These calculated values have been blurred a little, so none is exact.

Going by approximate HSE06 with spin–orbit coupling, the hole barrier from the first layer into the second for the interface of ZnTe with GaPSb (75% Sb) on InAs(110) should be -0.63 eV.
Next is the interface of KTa₀.₇₅Nb₀.₂₅O₃ with Ba₀.₅Sr₀.₅GeO₃ on SrTiO₃(001), where approximate dielectric-dependent hybrid with spin–orbit coupling puts the hole barrier from the first layer into the second at about -0.40 eV.
For the interface of GaAsSb (81.25% Sb) with InAlAs (56.25% In) on InP(001), the hole barrier from the first layer into the second expected from approximate HSE06 with spin–orbit coupling is 0.8 eV.
If approximate HSE06 with spin–orbit coupling is used for the interface of CdZnO (18.75% Cd) with ZnO on ZnO(0001) (remark: this method failed a lab check: barrier for holes), the resulting hole barrier from the first layer into the second is 0.2 eV.
Approximate HSE06 with spin–orbit coupling hole barrier from the first layer into the second for the interface of ZnTe with Hg₀.₆₈₇₅Cd₀.₃₁₂₅S₀.₆₈₇₅Te₀.₃₁₂₅ on ZnTe(001): about 0.38 eV.
If approximate HSE06 with spin–orbit coupling is used for the interface of AlGaN (12.5% Al) with AlGaN (56.25% Al) on GaN(101̄0) (remark: this method failed a lab check: barrier for holes), the resulting hole barrier from the first layer into the second is 0.2 eV.
At the approximate HSE06 with spin–orbit coupling level, the hole barrier from the first layer into the second for the interface of MgS with Zn₀.₉₃₇₅Mg₀.₀₆₂₅S₀.₇₅Te₀.₂₅ on ZnSe(001) is about -1.56 eV.
For In0.625Al0.375P/AlAs0.625P0.375 on GaAs(001), we find the approximate HSE06 with spin–orbit coupling hole barrier from the first layer into the second to be about -0.15 eV.
System: the interface of AlGaN (6.25% Al) with InGaN (31.25% In) on ZnO(0001) (remark: this method failed a lab check: barrier for holes); functional: approximate HSE06 with spin–orbit coupling; hole barrier from the first layer into the second: about -0.12 eV.
Approximate HSE06 with spin–orbit coupling puts the hole barrier from the first layer into the second for the interface of GaSb with AlAs₀.₁₂₅P₀.₂₅Sb₀.₆₂₅ on GaSb(001) at about 0.49 eV.
Approximate HSE06 with spin–orbit coupling predicts the hole barrier from the first layer into the second for the interface of SiGe (87.5% Ge) with Si₀.₇₈₁₂₅Ge₀.₁₅₆₂₅Sn₀.₀₆₂₅ on Si₀.₂₅Ge₀.₇₅(001) to be 0.20 eV.
For the hole barrier from the first layer into the second of the interface of InGaP (31.25% In) with GaP on GaP(001), approximate HSE06 with spin–orbit coupling yields 0.25 eV.
If approximate dielectric-dependent hybrid with spin–orbit coupling is used for KTa0.5Sb0.5O3/KTa0.5Nb0.5O3 on SrTiO3(001), the resulting hole barrier from the first layer into the second is -0.50 eV.
